# Output of a DFT surrogate (not first-principles results)

Ba5Se4O (Immm, No. 71), missing Se atom (v_Se), defect formation energy minimized over growth conditions by ML-r²SCAN with HSE06 band edges (remark: further charges may be stable) -> defect formation energy at mid-gap -1.2 eV
Zn3Mo2O9 (P21/m, No. 11), H at an interstitial site (H_i) by an ML model of the study of a defect (r²SCAN, against HSE06's band edges) (remark: further charges may be stable) -> energy of formation of the defect with the Fermi energy at the gap centre, in the growth limit that favours it 0.5 eV
Sr3Al4O9 (R-3, No. 148), native Sr interstitial (Sr_i), defect formation energy minimized over growth conditions by ML-r²SCAN with HSE06 band edges (remark: further charges may be stable) -> defect formation energy at mid-gap -1.2 eV
MnGa3O8 (P1, No. 1), substitutional Al on the Ga site (Al_Ga), defect formation energy minimized over growth conditions by ML-r²SCAN with HSE06 band edges (remark: further charges may be stable) -> defect formation energy at mid-gap 0.1 eV